Task: estimate the ML-r²SCAN result for Na4GdAsO6 (space group C2).
Answer: energy of cohesion 4.5 eV per atom

Task: estimate the ML-r²SCAN result for Sc14Ti21Al5N40 (space group P4/mmm).
Answer: energy of cohesion 6.5 eV per atom

Q: What does ML-r²SCAN give for TaNb2ZnCuAg (space group P4/mmm)?
A: The energy of cohesion is 4.8 eV per atom.

Task: estimate the ML-r²SCAN result for Y3CoCu2 (space group Pnma, no. 62).
Answer: energy of cohesion 4.3 eV per atom